ML-r²SCAN predicts that LaLuCd2Ga2Sn2 in Amm2 has an incompressibility of 62 GPa. an ML model of a dielectric-dependent hybrid with spin–orbit coupling predicts that the Pb0.5Ba0.5HfO3/KTaO3 interface, strained to SrTiO3 (001) (remark: this method failed a lab check) has a CBM of KTaO3 relative to Ba0.5Pb0.5HfO3 of -0.9 eV.